Approximate values from a learned model for possibly hypothetical materials (not calculations)

ML-r2SCAN with HSE06 band edges run on interface between Rh2P and Ge(110) (remark: this method failed a lab check) finished: electron injection barrier = 0.51 eV